{"formula": "(GeO2)0.93(Bi2O3)0.07 glass", "xc": "ML-r2SCAN+rVV10", "remark": "a learned potential made the glass", "Young's modulus (Y) [GPa]": 42.2}
{"formula": "Si(111)/PtPb4 interface, with S segregation", "xc": "ML-r2SCAN with HSE06 band edges", "remark": "this method failed a lab check", "n-SBH [eV]": 0.59}
{"formula": "two-layer TiOI", "xc": "ML-r2SCAN+rVV10", "remark": "this method failed a lab check", "separation energy per unit area [J/m^2]": 0.254}
{"formula": "potassium copper scandium sulfide K2Cu4Sc4S9", "sg": "No. 12", "xc": "ML-HSE06", "predicted band-gap energy [eV]": 1.63}